# Predictions of a model fitted to DFT for materials that may not exist

Calculations on PtGeBr4 [P-1] with ML-r²SCAN+rVV10 yield an effective hole mass of 2.79 m_0.
Calculations on Ga3Cs [I-4m2] with ML-r²SCAN (remark: without LO-TO splitting) yield a highest-frequency Γ mode without LO–TO splitting of 261 cm-1.
Calculations on the (10-11) surface of NbB2 [P6/mmm] with ML-r²SCAN+rVV10 yield a workfunction of 4.49 eV.
Calculations on monolayer PtSe2 on Sc(10-10) with ML-r²SCAN+rVV10 with HSE06 band edges (remark: this method failed a lab check) yield a φ_Bn of 1.64 eV.
Calculations on a (111)-oriented surface of Be4Ca2BaBNO7 [P-1] with ML-r²SCAN yield a γ_surf of 0.88 J m-2.
With ML-HSE06, we obtain for HgBa3Ge2O6 [P-3m1] an electronic contribution to the dielectric constant of 4.13.
Calculations on amorphous 54Bi2O3·46Ta2O5 with ML-r²SCAN+rVV10 (remark: a learned potential made the glass) yield a ΔE_form of -2.28 eV atom⁻¹.
With ML-r²SCAN, we obtain for HfO2 with a Ti3Mo overlayer (remark: a learned potential made the glass) an unrelaxed work of separation of 3.81 J m-2.
Calculations on cubic NaBr (100) on top of cubic CaO (100) with ML-r²SCAN+rVV10 with HSE06 band edges yield a valence band offset (NaBr relative to CaO) of -1.20 eV.
Calculations on RuAs3O9 [P-1] with ML-r²SCAN yield an effective hole mass of 9.0 m_0.
Calculations on BZnAsO [P4/nmm] with ML-r²SCANh (remark: without LO-TO splitting) yield a highest-frequency Γ mode without LO–TO splitting of 1091 cm-1.
With ML-HSE06 with spin-orbit coupling where it matters, over all directions, we obtain for Ba6Si2O9Te [Fm-3m] an average electron effective mass of 0.80 m_0.
Calculations on amorphous 67SiO2·33MgO with an ML model of a learned potential yield a density ρ of 2.42 g/cm³.
Calculations on CaSi2Ag2Te4PdSe3 [Pc] with ML-r²SCAN+rVV10 yield a G-modulus of 11.0 GPa.
With ML-r²SCAN, we obtain for Ca3Y4O9 [R3] an average electron effective mass of 0.57 m_0.
With ML-r²SCAN, we obtain for ErSeF [R-3m] an average electron effective mass of 0.66 m_0.
Calculations on the VSe2/monolayer MoS2 junction with ML-r²SCAN+rVV10 yield an unrelaxed work of separation W_sep of 0.31 J m-2.
Calculations on ErSr2SbO6 [Fm-3m] (T = 300 K) with ML-r²SCAN yield a monoisotopic lattice thermal conductivity of 2.61 W/(m K).
Calculations on TaSrSbO6 [P-31c] with ML-r²SCAN yield an effective hole mass of 5.5 m_0.
Calculations on a Nb (110)/SrO-terminated SrTiO3 (001) (cubic perovskite structure) stack with ML-r²SCAN+rVV10 with HSE06 band edges yield a φ_Bn of -0.01 eV.
Calculations on a (10-1)-oriented surface of Sr5As2S2 [C2/m] with ML-r²SCAN yield an ionization potential of 3.38 eV.
With ML-r²SCAN+rVV10 with HSE06 band edges, we obtain for trigonal La2O2S (0001) on top of orthorhombic KAuO2 (011) a valence band offset (La2O2S relative to KAuO2) of 0.68 eV.
Calculations on YSH [P2/m] with ML-r²SCAN yield an enthalpy of formation of -1.74 eV atom⁻¹.
Calculations on Sc7Se4S4 [Pmmm] with ML-r²SCAN yield an enthalpy of formation of -2.05 eV atom⁻¹.